Estimates, from a fitted model

ML-estimated lattice constant c [Å]
Ge0.55Sn0.45Sb2Te4 (R-3m): 38.8
AlHo3NiS7 (aluminum holmium nickel sulfide) (P63): 5.9
intermetallic ErCu7.99Ga4.01 (I4/mmm): 8.6
KNaLaTaO5 (P4/nmm): 10.7
Ir0.76Co0.24O2 (P42/mnm): 5.2
Cd2CuBr2O2 (I4/mmm): 16.8
GdAu3Be7 (R-3c): 8.5
Lu1.96Ho0.04CoGa8 (P4/mmm): 10.9
CdRuF6 (R-3): 13.3
intermetallic YBeIn (P-62m): 4.07
YNi12 (I4/mmm): 4.79
NaTePt (P63/mmc): 8.1
Y3DyBi5 (P63/mcm): 6.8
intermetallic Tm12Fe2.43Pb2.57 (I4/mmm): 8.0
V2B (vanadium boride) (I4/mcm): 4.15
Sr2CuGe2O7 (P-421m): 5.1